Im3̄m W(100) deposited on I4/mmm SrO₂(001) by ML-r2SCAN+rVV10 with HSE06 band edges (remark: this method failed a lab check) -> Ec − EF at the interface 3.0 eV
R3̄m SrSn₂As₂(0001) deposited on P2/c InNbO₄(010) by ML-r2SCAN+rVV10 with HSE06 band edges (remark: this method failed a lab check) -> Ec − EF at the interface 1.2 eV
Fm3̄m TiN(100) deposited on P3̄m1 MgCl₂(0001) by ML-r2SCAN+rVV10 with HSE06 band edges (remark: this method failed a lab check) -> Ec − EF at the interface 0.6 eV
I4/mmm In(101) deposited on Ama2 Sr₂GeSe₄(010) by ML-r2SCAN+rVV10 with HSE06 band edges (remark: this method failed a lab check) -> Ec − EF at the interface 0.9 eV
P6₃/mmc Zr₂InN(0001) deposited on 4H SiC(112̄0) by ML-r2SCAN+rVV10 with HSE06 band edges (remark: this method failed a lab check) -> Ec − EF at the interface 1.3 eV
R3̄m Sb(011̄5) deposited on Pnma YScO₃(001), fit 2 by ML-r2SCAN+rVV10 with HSE06 band edges (remark: this method failed a lab check) -> Ec − EF at the interface 3.5 eV
Fm3̄m Pt(111) deposited on P4/nmm ThOS(001) by ML-r2SCAN+rVV10 with HSE06 band edges (remark: this method failed a lab check) -> Ec − EF at the interface 0.1 eV
Fm3̄m Al(110) deposited on P6₃mc ZnO(112̄0) by ML-r2SCAN+rVV10 with HSE06 band edges (remark: this method failed a lab check) -> Ec − EF at the interface -0.1 eV
Fm3̄m TiN(100) deposited on C2/m Al₂O₃(100) by ML-r2SCAN+rVV10 with HSE06 band edges (remark: this method failed a lab check) -> Ec − EF at the interface 1.5 eV
Pnma Ni2Si(100) on Pnma Tl2BeF4(100) by ML-r2SCAN+rVV10 with HSE06 band edges (remark: this method failed a lab check) -> Ec − EF at the interface 2.1 eV
P6₃/mmc Mg(101̄1) deposited on R3̄m Ba₃As₂O₈(0001) by ML-r2SCAN+rVV10 with HSE06 band edges (remark: this method failed a lab check) -> Ec − EF at the interface 1.2 eV
Fm-3m YH2(110) on I41/amd ZrSiO4(100) by ML-r2SCAN+rVV10 with HSE06 band edges (remark: this method failed a lab check) -> Ec − EF at the interface 1.0 eV
I4/mcm Ta2Ni(101) on P-43m Cu3TaS4(100) by ML-r2SCAN+rVV10 with HSE06 band edges (remark: this method failed a lab check) -> Ec − EF at the interface 1.1 eV
I4₁md NbAs(101) deposited on P6₃/mmc LaSeF(101̄2) by ML-r2SCAN+rVV10 with HSE06 band edges (remark: this method failed a lab check) -> Ec − EF at the interface 0.3 eV
Fm-3m PtIn2(111) on P42/mbc PdSe(110) by ML-r2SCAN+rVV10 with HSE06 band edges (remark: this method failed a lab check) -> Ec − EF at the interface 0.1 eV
Fm-3m LaMg3(111) on I-42d AgInS2(110), fit 2 by ML-r2SCAN+rVV10 with HSE06 band edges (remark: this method failed a lab check) -> Ec − EF at the interface -0.1 eV
Pnma NiSi(001) deposited on P4₂/mnm MgSb₂O₆(001) by ML-r2SCAN+rVV10 with HSE06 band edges (remark: this method failed a lab check) -> Ec − EF at the interface 0.3 eV
Fm3̄m TaC(100) deposited on F4̄3m CuI(110) by ML-r2SCAN+rVV10 with HSE06 band edges (remark: this method failed a lab check) -> Ec − EF at the interface 1.5 eV
Immm V₃B₄(110) deposited on Pm3̄m Ca₃SnO(100) by ML-r2SCAN+rVV10 with HSE06 band edges (remark: this method failed a lab check) -> Ec − EF at the interface 0.7 eV
Pm3̄n Nb₃Au(100) deposited on Pmc2₁ InGaN₂(010) [wurtzite (10-10)] by ML-r2SCAN+rVV10 with HSE06 band edges (remark: this method failed a lab check) -> Ec − EF at the interface -0.1 eV
I4/mcm Ta2Si(112) on Cmcm RbAgO(110) by ML-r2SCAN+rVV10 with HSE06 band edges (remark: this method failed a lab check) -> Ec − EF at the interface 0.5 eV
Pm-3m ErMg(110) on I-42d CaGeN2(100) by ML-r2SCAN+rVV10 with HSE06 band edges (remark: this method failed a lab check; 4f levels left out) -> Ec − EF at the interface 1.7 eV
P6₃/mmc Tb(101̄0) deposited on Pn3̄m Ag₂O(110) by ML-r2SCAN+rVV10 with HSE06 band edges (remark: this method failed a lab check; 4f levels left out) -> Ec − EF at the interface 0.0 eV
Cmcm ZrSi₂(010) deposited on I4̄2d CuBSe₂(110) by ML-r2SCAN+rVV10 with HSE06 band edges (remark: this method failed a lab check) -> Ec − EF at the interface 1.4 eV